According to ML-r2SCAN, Sr2Lu5Pd4 (space group I4/mmm) has a rigidity modulus of 20.7 GPa. At the ML-r2SCAN level, the (111) surface of BaRhPb (space group Pnma) shows a ΔE_ads(CH3) at the r²SCAN level of 0.42 eV. According to ML-HSE06, Ca2NbNiO6 (space group C2/m, #12) has a predicted energy band gap of 1.67 eV. According to ML-r2SCAN, Ce2In2K4O22Si7 (space group P1, #1) has a static k value of 8.7. At the ML-r2SCAN level, the crystalline HfVN2–amorphous Al2O3 interface, with 4.5 interfacial O atoms per nm² (remark: a learned potential made the glass) shows an unrelaxed interfacial separation energy per unit area of 3.93 J/m². According to ML-r2SCAN, Mo in Ti at 900 K has a GB segregation free energy of -0.41 eV. At the ML-r2SCAN+rVV10 with HSE06 band edges level, a Co-on-Zn substitution (Co_Zn) in sphalerite zinc telluride (at the defect's most favorable μ limit) (remark: further charges may be stable) shows a defect formation energy at mid-gap of 0.34 eV. At the ML-r2SCAN+rVV10 level, amorphous (Al2O3)0.548(TeO2)0.27(TiO2)0.143(Nb2O5)0.04 (remark: a learned potential made the glass) shows an energy of formation from the elements of -2.82 eV atom⁻¹. According to ML-HSE06+SOC, the ZnSe–AlAs heterointerface grown on GaAs(001) (remark: this method failed a lab check) has a valence-band edge of ZnSe above that of AlAs of -0.45 eV. According to ML-r2SCAN+rVV10, amorphous (SnO2)0.494(In2O3)0.139(Al2O3)0.127(MgO)0.241 (remark: a learned potential made the glass) has an energy of formation from the elements of -2.22 eV atom⁻¹. At the ML-r2SCAN+rVV10 level, the VTe2–1L-HfSe2 interface shows an unrelaxed separation energy per unit area of 0.27 J/m². According to ML-r2SCAN+rVV10, Hf3K2O7 (space group P21/m, #11) has a predicted energy band gap of 4.64 eV.